At the ML-r2SCAN+rVV10 with HSE06 band edges level, P63/mmc Pm(0001) on a C2/c PaCl5(110) substrate (remark: this method failed a lab check; 4f levels left out) shows a hole barrier of 3.36 eV.
At the ML-r2SCAN+rVV10 with HSE06 band edges level, I4/mmm ZrH2(101) on a R-3 MgPSe3(0001) substrate (remark: this method failed a lab check) shows a hole barrier of 1.91 eV.
At the ML-r2SCAN+rVV10 with HSE06 band edges level, Pm-3m YAg(110) on a P63/mmc WS2(0001) substrate (remark: this method failed a lab check) shows a hole barrier of 1.01 eV.
According to ML-r2SCAN+rVV10 with HSE06 band edges, Pm-3m MgPd(110) on a Pnma GdGaO3(001) substrate (remark: this method failed a lab check; 4f levels left out) has a hole barrier of 3.61 eV.